| Formula | Symmetry | Method | Interband imaginary permittivity ε″ at 1.25 eV |
|---|---|---|---|
| trigonal Mg$_{6}$PtIr$_{2}$ | P$\bar{3}$m1 | ML-r2SCAN | 28.3 |
| PdNi6Rh | P4/mmm | ML-r2SCAN | 37.8 |
| Zn5AuB | P4/mmm | ML-r2SCAN | 28.5 |
| rhombohedral ordered Ni$_{4}$Se$_{1.5}$S$_{1.5}$ | R$\bar{3}$m | ML-r2SCAN | 26.9 |